Estimates for ideal, clean interfaces

compound, theory, remark, result
Ga2O3(100) (C2/m) covered by LaP(100) (Fm-3m), ML-estimated r²SCAN+rVV10, -, ideal work of separation (W_sep) 0.64 J m⁻²
P-3m1 Sc2C(0001) on P4/nmm PrOBr(001), ML-estimated r²SCAN+rVV10, this method failed a lab check: work of separation, ideal work of separation (W_sep) 0.87 J m⁻²
Ni3Si(110) (Pm-3m) covered by ZrSiS(001) (P4/nmm), ML-estimated r²SCAN+rVV10, -, ideal work of separation (W_sep) 2.33 J m⁻²
ScS(100) (Fm-3m) covered by MoO2(100) (P4_2/mnm), ML-estimated r²SCAN+rVV10, -, ideal work of separation (W_sep) 1.8 J m⁻²
CrO2(110) (P4_2/mnm) covered by NdCd(110) (Pm-3m), ML-estimated r²SCAN+rVV10, -, ideal work of separation (W_sep) 3.35 J m⁻²
TiTe2(0001) (P-3m1) covered by ZrGe(001) (Pnma), ML-estimated r²SCAN+rVV10, -, ideal work of separation (W_sep) 0.84 J m⁻²
Ti2Se(010) (Pnnm) covered by SrSn(001) (Cmcm), ML-estimated r²SCAN+rVV10, -, ideal work of separation (W_sep) 1.7 J m⁻²
YB2(10-11) (P6/mmm) covered by LaSe(100) (Fm-3m), ML-estimated r²SCAN+rVV10, -, ideal work of separation (W_sep) 1.32 J m⁻²
Si3Ge(210) (P-4m2) [diamond structure (310)] covered by Pt(100) (Fm-3m), ML-estimated r²SCAN+rVV10, this method failed a lab check: work of separation, ideal work of separation (W_sep) 4.66 J m⁻²
MgBr2(0001) (P-3m1) covered by TlErS2(0001) (R-3m), ML-estimated r²SCAN+rVV10, -, ideal work of separation (W_sep) 0.17 J m⁻²
Ta3B2(100) (P4/mbm) covered by La2BiO2(101) (I4/mmm), ML-estimated r²SCAN+rVV10, -, ideal work of separation (W_sep) 2.16 J m⁻²
Cs2S3(010) (Cmc2_1) covered by NiSb(10-10) (P6_3/mmc), ML-estimated r²SCAN+rVV10, this method failed a lab check: work of separation, ideal work of separation (W_sep) 0.33 J m⁻²
SrMg2N2(0001) (P-3m1) covered by ZnO(10-10) (P6_3mc), ML-estimated r²SCAN+rVV10, -, ideal work of separation (W_sep) 1.7 J m⁻²
Mo5Si3(101) (I4/mcm) covered by ZrRh3(111) (Pm-3m), ML-estimated r²SCAN+rVV10, -, ideal work of separation (W_sep) 4.75 J m⁻²
V(110) on TaN-ended Ta2N(10−11) (ε-Fe2N structure), ML-estimated r²SCAN+rVV10, "this method has passed no lab check, and failed one on pairs that react", separation work 4.22 J m⁻²
ScNi2(111) (Fd-3m) covered by WN(0001) (P-6m2), ML-estimated r²SCAN+rVV10, -, ideal work of separation (W_sep) 6.1 J m⁻²